Surrogate-model predictions

wurtzite BeO, complex of Si substituting for Be and the F interstitial at nearest-neighbour separation / surrogate HSE06 (remark: shallow levels aren't counted) / +2/+1 level relative to the VBM 0.44 eV
B4 ZnO, F atom at an interstitial site beside Na on the Zn site / ML-estimated HSE06 (remark: shallow levels aren't counted) / transition level above valence band (0/-1) 0.68 eV
wurtzite GaN [P63mc], Fe on Ga's site next to Y on Ga's site / surrogate HSE06 / Fermi-level-dependent binding energy at the conduction band's bottom 0.13 eV
zircon-type ZrSiO4, Al on the Zr site next to S at an O site / ML-estimated HSE06 / binding energy (positive if they attract) (Al_Zr(-1) + S_O(+4) → Al_Zr–S_O(+3)) 3.22 eV
α-quartz SiO2, 1NN complex of one Sn atom in place of a host Si atom with one Ga atom in place of a host Si atom / surrogate HSE06 / neutral binding energy 0.15 eV
monoclinic HfO2, single B atom replacing Hf and P on the O sublattice side by side / ML-HSE06 / binding energy (positive if they attract) (B_Hf(-1) + P_O(+7) → B_Hf–P_O(+6)) 4.79 eV
ZnTe [F-43m], C on Te's site next to Ga on Zn's site / ML-predicted HSE06 / binding energy, neutral complex from neutral partners 2.57 eV
beta-Ga2O3 [C2/m], Ti on the Ga site next to interstitial Ga / surrogate HSE06 (remark: shallow levels aren't counted) / +3/+1 ionization level above the VBM 3.63 eV
orthorhombic Si2N2O, C_N bound to a nearest-neighbour N vacancy carrying total charge 0 / surrogate r2SCAN / migration barrier 4.58 eV
bulk 2H-MoS2, nearest-neighbour configuration of a single As atom replacing Mo and Be on the Mo sublattice / ML-HSE06 / reaction energy gain for As_Mo(-1) + Be_Mo(-1) → As_Mo–Be_Mo(-2) 0.42 eV
SiGe, ordered as zinc blende (the real alloy is random), 0 state of B(i) / estimated HSE06 / hopping barrier for long-range diffusion 0.81 eV
GaSb, interstitially diffusing P in charge state +1, zinc-blende / ML-r2SCAN / migration energy 0.54 eV
ZrO2, interstitial As atom [+3], tetragonal / ML-predicted r2SCAN / migration barrier 1.89 eV
bulk hexagonal BN, interstitial B next to interstitial Li / estimated HSE06 / binding energy for B_i(-1) + Li_i(+1) → B_i–Li_i(0) 2.75 eV
wurtzite AlN [P63mc], In at a site normally held by Al as a nearest neighbour of the Mn-on-Al substitution / ML-HSE06 / binding energy (attraction positive) for In_Al(0) + Mn_Al(+1) → In_Al–Mn_Al(+1) 0.07 eV
zinc-blende GaAs, 1NN complex of the Cr interstitial with substitutional S on the As site / estimated HSE06 / binding energy (positive if they attract) (S_As(+1) + Cr_i(0) → S_As–Cr_i(+1)) 0.23 eV
diamond, Al at a site normally held by C paired with a single Li interstitial at nearest-neighbour distance / surrogate HSE06 (remark: shallow levels aren't counted) / transition level above valence band (+1/0) 0.29 eV
ceria (CeO2), Al_Ce-Hf_Ce pair / ML-HSE06 / binding energy for Al_Ce(+1) + Hf_Ce(0) → Al_Ce–Hf_Ce(+1) 0.5 eV
α-Al2O3, Fe on Al's site next to Si on O's site / ML-estimated HSE06 / charge-conserving binding energy for Fe_Al(+1) + Si_O(+4) → Fe_Al–Si_O(+5) 2.25 eV
MgO [Fm-3m], complex of a single K interstitial and a single O vacancy at nearest-neighbour separation / surrogate HSE06 (remark: shallow levels aren't counted) / transition level for +3/+2 relative to the VBM 2.14 eV
3C-SiC [F-43m], Mg occupying one C site as a nearest neighbour of Ge on the Si sublattice / ML-HSE06 / binding energy of the complex formed via Ge_Si(0) + Mg_C(0) → Ge_Si–Mg_C(0) 0.32 eV
Si [Fd-3m], -1 state of Si-site Se with an adjacent Si vacancy, diamond-cubic / ML-estimated HSE06 / migration barrier 1.75 eV
diamond-cubic Ge [Fd-3m], F_Ge substitution beside an Al_Ge substitution / surrogate HSE06 / complex binding energy for total charge -1 1.29 eV
c-boron arsenide, vanadium in an interstitial position paired with B-site Sn / surrogate HSE06 hybrid DFT / pair binding energy (Sn_{B}[+1] + vanadiumᵢ[0] → (Sn_{B}-vanadiumᵢ)[+1], energy cost of separating the pair) 0.2 eV